Surrogate-model predictions

When the lithium-tellurium pair (Li_Mo–Te_S) in 2H-MoS2 in P63/mmc is calculated with surrogate hybrid DFT (HSE06), the binding energy (positive if they attract) (Li_Mo(0) + Te_S(0) → Li_Mo–Te_S(0)) is 1.07 eV.
When the arsenic-germanium pair (As_C–Ge_Si) in 4H-SiC is calculated with ML-estimated hybrid DFT (HSE06), the binding energy (positive if they attract) (between neutral defects) is -0.09 eV.
We ran ML-predicted hybrid DFT (HSE06) on the scandium-strontium pair (Sc_La–Sr_La) in rhombohedral LaAlO3 in R-3c and found that its binding energy (positive if they attract) (Sc_La(+1) + Sr_La(0) → Sc_La–Sr_La(+1)) is 0.37 eV.
We ran ML-predicted hybrid DFT (HSE06) on the aluminum-manganese pair (Al_Ga–Mn_Ga) in β-Ga2O3 and found that its binding energy (positive if they attract) (Al_Ga(0) + Mn_Ga(-1) → Al_Ga–Mn_Ga(-1)) is -0.01 eV.
We ran ML-predicted hybrid DFT (HSE06) on the beryllium-lithium pair (Be_La–Li_i) in hexagonal La2O3 in P-3m1 and found that its binding energy (positive if they attract) (Be_La(-2) + Li_i(0) → Be_La–Li_i(-2)) is 1.2 eV.
We ran surrogate hybrid DFT (HSE06) on the arsenic-fluorine pair (As_Hf–F_i) in baddeleyite-type HfO2 and found that its binding energy (positive if they attract) (As_Hf(+1) + F_i(-1) → As_Hf–F_i(0)) is 0.62 eV.
When the indium-silicon pair (In_Ga–Si_P) in GaP is calculated with estimated hybrid DFT (HSE06), the binding energy (positive if they attract) (Fermi level at the valence band's top) is 0 eV.
We ran surrogate hybrid DFT (HSE06) on the vacancy-potassium pair (v_C–K_i) in cubic diamond (C) and found that its binding energy (positive if they attract) (between neutral defects) is 7.76 eV.
When the hydrogen-potassium pair (H_i–K_i) in GaN is calculated with ML-hybrid DFT (HSE06), the binding energy (positive if they attract) (between neutral defects) is 1.66 eV.
We ran estimated hybrid DFT (HSE06) on the silicon-fluorine pair (Si_O–F_i) in InGaZnO4 in P2/m (long-range-ordered alloy) and found that its binding energy (positive if they attract) (between neutral defects) is 2.48 eV.
When the niobium-nickel pair (Nb_Al–Ni_i) in α-Al2O3 is calculated with ML-estimated hybrid DFT (HSE06), the binding energy (positive if they attract) (Fermi level at the valence band's top) is -2.2 eV.
We ran ML-hybrid DFT (HSE06) on the beryllium-iron pair (Be_Y–Fe_i) in cubic Y2O3 in Ia-3 and found that its binding energy (positive if they attract) (Be_Y(-1) + Fe_i(+3) → Be_Y–Fe_i(+2)) is 2.38 eV.